Output of a DFT surrogate for possibly hypothetical materials (not simulated directly).

In₀.₅₆₂₅Al₀.₁₈₇₅Ga₀.₂₅As/In₀.₁₈₇₅Al₀.₃₁₂₅Ga₀.₅P heterojunction, (001) orientation, at the in-plane lattice constant of AlP₀.₇₅Sb₀.₂₅ by ML-HSE06 + SOC (remark: this method failed a lab check) => CBO (second layer − the first layer) 0.33 eV
Al₀.₇₅Ga₀.₂₅As₀.₂₅Sb₀.₇₅/In₀.₇₅Al₀.₂₅As heterojunction, (001) orientation, at the in-plane lattice constant of In₀.₃₇₅Al₀.₆₂₅As by ML-HSE06 + SOC (remark: this method failed a lab check) => CBO (second layer − the first layer) -0.69 eV
Al₀.₈₇₅Ga₀.₁₂₅As/Al₀.₅In₀.₅As heterojunction, (001) orientation, at the in-plane lattice constant of InP by ML-HSE06 + SOC (remark: this method failed a lab check) => CBO (second layer − the first layer) -0.13 eV
Hg0.125Zn0.875S0.1875Se0.8125/Al0.5Ga0.5As0.8125Sb0.1875 on Si0.03125Ge0.96875(001) by ML-HSE06 + SOC (remark: this method failed a lab check) => CBO (second layer − the first layer) 0.56 eV
In₀.₃₁₂₅Ga₀.₆₈₇₅P/indium phosphide heterojunction, (001) orientation, at the in-plane lattice constant of In₀.₄₃₇₅Ga₀.₅₆₂₅As by ML-HSE06 + SOC (remark: this method failed a lab check) => CBO (second layer − the first layer) -0.24 eV
Zn₀.₈₇₅Cd₀.₁₂₅Se/Hg₀.₁₂₅Zn₀.₈₇₅Se heterojunction, (110) orientation, at the in-plane lattice constant of InP by ML-HSE06 + SOC (remark: this method failed a lab check) => CBO (second layer − the first layer) -0.16 eV
GaAs₀.₀₆₂₅Sb₀.₉₃₇₅/Zn₀.₁₈₇₅Mg₀.₈₁₂₅S heterojunction, (001) orientation, at the in-plane lattice constant of InP by ML-HSE06 + SOC (remark: this method failed a lab check) => CBO (second layer − the first layer) 0.17 eV
In0.25Ga0.75As0.4375P0.5625/In0.3125Al0.6875As on InP(001) by ML-HSE06 + SOC (remark: this method failed a lab check) => CBO (second layer − the first layer) 0.45 eV
Hg₀.₁₈₇₅Mg₀.₈₁₂₅S/Al₀.₀₆₂₅Ga₀.₉₃₇₅Sb heterojunction, (001) orientation, at the in-plane lattice constant of GaAs by ML-HSE06 + SOC (remark: this method failed a lab check) => CBO (second layer − the first layer) 0.21 eV
indium arsenide/In₀.₄₃₇₅Al₀.₅₆₂₅As₀.₉₃₇₅Sb₀.₀₆₂₅ heterojunction, (001) orientation, at the in-plane lattice constant of InP by ML-HSE06 + SOC (remark: this method failed a lab check) => CBO (second layer − the first layer) 0.74 eV
Si₀.₈₁₂₅Ge₀.₁₈₇₅/Zn₀.₇₅Cd₀.₂₅Se₀.₉₃₇₅Te₀.₀₆₂₅ heterojunction, (001) orientation, at the in-plane lattice constant of Si₀.₇₅Ge₀.₂₅ by ML-HSE06 + SOC (remark: this method failed a lab check) => CBO (second layer − the first layer) 0.11 eV
Si0.375Ge0.625/Si on Si0.5625Ge0.4375(001) by ML-HSE06 + SOC (remark: this method failed a lab check) => CBO (second layer − the first layer) -0.51 eV
In₀.₂₅Ga₀.₇₅N/In₀.₀₆₂₅Ga₀.₉₃₇₅N heterojunction, (10−10) orientation, at the in-plane lattice constant of GaN by ML-HSE06 + SOC (remark: this method failed a lab check) => CBO (second layer − the first layer) 0.45 eV
Si₀.₈₇₅Ge₀.₁₂₅/Si₀.₉₃₇₅Sn₀.₀₆₂₅ heterojunction, (001) orientation, at the in-plane lattice constant of Si₀.₅Ge₀.₅ by ML-HSE06 + SOC (remark: this method failed a lab check) => CBO (second layer − the first layer) 0.05 eV
AlAs0.4375P0.5625/AlAs0.875P0.125 on InP(001) by ML-HSE06 + SOC (remark: this method failed a lab check) => CBO (second layer − the first layer) 0.18 eV
Si0.8125Ge0.1875/Al0.25Ga0.75As on Si0.5625Ge0.4375(001) by ML-HSE06 + SOC (remark: this method failed a lab check) => CBO (second layer − the first layer) 0.53 eV
MgS₀.₆₂₅Se₀.₂₅Te₀.₁₂₅/Zn₀.₅Mg₀.₅Se heterojunction, (110) orientation, at the in-plane lattice constant of Al₀.₉₃₇₅Ga₀.₀₆₂₅As by ML-HSE06 + SOC (remark: this method failed a lab check) => CBO (second layer − the first layer) -0.24 eV
In₀.₈₇₅Al₀.₁₂₅Sb/InAs₀.₂₅P₀.₇₅ heterojunction, (001) orientation, at the in-plane lattice constant of InP by ML-HSE06 + SOC (remark: this method failed a lab check) => CBO (second layer − the first layer) -0.32 eV
In0.375Ga0.625As/In0.5Al0.25Ga0.25As on GaAs(001) by ML-HSE06 + SOC (remark: this method failed a lab check) => CBO (second layer − the first layer) 0.19 eV
AlAs₀.₅₆₂₅Sb₀.₄₃₇₅/InAs₀.₅₆₂₅P₀.₄₃₇₅ heterojunction, (001) orientation, at the in-plane lattice constant of InP by ML-HSE06 + SOC (remark: this method failed a lab check) => CBO (second layer − the first layer) -0.83 eV
In₀.₃₁₂₅Ga₀.₆₈₇₅As/In₀.₁₂₅Al₀.₁₂₅Ga₀.₇₅As₀.₉₃₇₅Sb₀.₀₆₂₅ heterojunction, (001) orientation, at the in-plane lattice constant of In₀.₄₃₇₅Al₀.₅₆₂₅P by ML-HSE06 + SOC (remark: this method failed a lab check) => CBO (second layer − the first layer) 0.25 eV
In₀.₈₇₅Ga₀.₁₂₅As/In₀.₅Al₀.₅As heterojunction, (110) orientation, at the in-plane lattice constant of InP by ML-HSE06 + SOC (remark: this method failed a lab check) => CBO (second layer − the first layer) 0.60 eV
In₀.₂₅Ga₀.₇₅As₀.₃₁₂₅Sb₀.₆₈₇₅/In₀.₀₆₂₅Al₀.₉₃₇₅Sb heterojunction, (001) orientation, at the in-plane lattice constant of InP by ML-HSE06 + SOC (remark: this method failed a lab check) => CBO (second layer − the first layer) 0.34 eV
In₀.₃₁₂₅Al₀.₀₆₂₅Ga₀.₆₂₅As₀.₆₈₇₅Sb₀.₃₁₂₅/indium phosphide heterojunction, (001) orientation, at the in-plane lattice constant of InAs by ML-HSE06 + SOC (remark: this method failed a lab check) => CBO (second layer − the first layer) 0.17 eV
cadmium telluride/In₀.₁₂₅Al₀.₈₇₅As₀.₄₃₇₅Sb₀.₅₆₂₅ heterojunction, (001) orientation, at the in-plane lattice constant of GaAs by ML-HSE06 + SOC (remark: this method failed a lab check) => CBO (second layer − the first layer) 0.34 eV
AlAs0.375P0.375Sb0.25/In0.8125Al0.1875As on InP(001) by ML-HSE06 + SOC (remark: this method failed a lab check) => CBO (second layer − the first layer) -0.42 eV
Hg₀.₁₈₇₅Zn₀.₈₁₂₅S₀.₁₂₅Te₀.₈₇₅/In₀.₅₆₂₅Ga₀.₄₃₇₅As heterojunction, (110) orientation, at the in-plane lattice constant of GaSb by ML-HSE06 + SOC (remark: this method failed a lab check) => CBO (second layer − the first layer) -1.08 eV
GaAs₀.₀₆₂₅Sb₀.₉₃₇₅/In₀.₃₇₅Al₀.₆₂₅As heterojunction, (001) orientation, at the in-plane lattice constant of InAs₀.₈₇₅P₀.₁₂₅ by ML-HSE06 + SOC (remark: this method failed a lab check) => CBO (second layer − the first layer) -0.10 eV
In₀.₅Al₀.₅P/gallium arsenide heterojunction, (001) orientation, at the in-plane lattice constant of InP by ML-HSE06 + SOC (remark: this method failed a lab check) => CBO (second layer − the first layer) -0.38 eV
In₀.₄₃₇₅Al₀.₅₆₂₅As/MgS₀.₆₂₅Se₀.₃₇₅ heterojunction, (001) orientation, at the in-plane lattice constant of GaAs by ML-HSE06 + SOC (remark: this method failed a lab check) => CBO (second layer − the first layer) 0.19 eV
In0.3125Al0.375Ga0.3125As0.25Sb0.75/InAs on GaAs0.9375P0.0625(001) by ML-HSE06 + SOC (remark: this method failed a lab check) => CBO (second layer − the first layer) -0.67 eV
Al₀.₁₂₅Ga₀.₈₇₅N/In₀.₃₇₅Al₀.₆₂₅N heterojunction, (0001) orientation, at the in-plane lattice constant of AlN by ML-HSE06 + SOC (remark: this method failed a lab check) => CBO (second layer − the first layer) -0.66 eV